Approximate values from a learned model for materials that may not exist (not first-principles results)

Q: What does an ML model of a dielectric-dependent hybrid + SOC give for β-Al0.25Ga1.75O3/β-In0.5Ga1.5O3 on β-Ga2O3(−201) (remark: this method failed a lab check)?
A: The conduction-band offset (β-In0.5Ga1.5O3 minus β-Al0.25Ga1.75O3) is -0.35 eV.